Learned estimates of DFT results for possibly hypothetical materials (not simulated directly).

compound & theory & remark & effective work function [eV] \\
\hline
crystalline Mo$_{3}$Ag/a-SiO$_{2}$ gate stack & ML-r2SCAN & a learned potential made the glass; this method failed a lab check & 4.12 \\
Sc$_{3}$Mn/a-HfO$_{2}$ gate stack & ML-r2SCAN & a learned potential made the glass; this method failed a lab check & 3.33 \\
BaCu/a-ZrO$_{2}$ gate stack & ML-r2SCAN & a learned potential made the glass; this method failed a lab check & 3.56 \\
AuPt/a-SiO$_{2}$ gate stack & ML-r2SCAN & a learned potential made the glass; this method failed a lab check & 5.01 \\
crystalline Mo$_{3}$AlN$_{4}$/a-HfO$_{2}$ gate stack & ML-r2SCAN & a learned potential made the glass; this method failed a lab check & 3.79 \\
Sn/a-ZrO$_{2}$ gate stack & ML-r2SCAN & a learned potential made the glass; this method failed a lab check & 4.21 \\
crystalline MoRu/a-SiO$_{2}$ gate stack & ML-r2SCAN & a learned potential made the glass; this method failed a lab check & 4.32 \\
crystalline SnNbC$_{2}$/a-Al$_{2}$O$_{3}$ gate stack & ML-r2SCAN & a learned potential made the glass; this method failed a lab check & 4.30 \\
crystalline SiN/a-HfO$_{2}$ gate stack, interfacial oxygen 7 nm⁻² & ML-r2SCAN & a learned potential made the glass; this method failed a lab check & 4.32 \\
HfBa/a-SiO$_{2}$ gate stack & ML-r2SCAN & a learned potential made the glass; this method failed a lab check & 2.80 \\
Ag3Pt on amorphous Al2O3 & ML-r2SCAN & a learned potential made the glass; this method failed a lab check & 4.34 \\
crystalline NbTiN$_{2}$/a-Al$_{2}$O$_{3}$ gate stack, interfacial oxygen 2 nm⁻² & ML-r2SCAN & a learned potential made the glass; this method failed a lab check & 4.53 \\
largely disordered PtHf/a-HfO$_{2}$ gate stack & ML-r2SCAN & a learned potential made the glass; this method failed a lab check & 3.64 \\
TaW on amorphous Al2O3 with 7 O/nm² between them & ML-r2SCAN & a learned potential made the glass; this method failed a lab check & 4.55 \\
Ru$_{3}$Ag/a-Al$_{2}$O$_{3}$ gate stack & ML-r2SCAN & a learned potential made the glass; this method failed a lab check & 4.20 \\
crystalline Zr3ScN4 on amorphous SiO2 & ML-r2SCAN & a learned potential made the glass; this method failed a lab check & 3.13 \\
Ga$_{3}$Hf/a-HfO$_{2}$ gate stack & ML-r2SCAN & a learned potential made the glass; this method failed a lab check & 3.83 \\
Ni3Bi on amorphous HfO2 with 2 O/nm² between them & ML-r2SCAN & a learned potential made the glass; this method failed a lab check & 4.56 \\
V$_{3}$Bi/a-HfO$_{2}$ gate stack & ML-r2SCAN & a learned potential made the glass; this method failed a lab check & 3.96 \\
GaSi$_{3}$/a-ZrO$_{2}$ gate stack & ML-r2SCAN & a learned potential made the glass; this method failed a lab check & 3.82 \\
crystalline HfTaC2 on amorphous SiO2 & ML-r2SCAN & a learned potential made the glass; this method failed a lab check & 3.79 \\
crystalline Ti$_{3}$HfN$_{4}$/a-HfO$_{2}$ gate stack, interfacial oxygen 2 nm⁻² & ML-r2SCAN & a learned potential made the glass; this method failed a lab check & 4.15 \\
La$_{3}$In/a-ZrO$_{2}$ gate stack & ML-r2SCAN & a learned potential made the glass; this method failed a lab check & 3.57 \\
largely disordered Sc$_{3}$V/a-HfO$_{2}$ gate stack & ML-r2SCAN & a learned potential made the glass; this method failed a lab check & 3.43 \\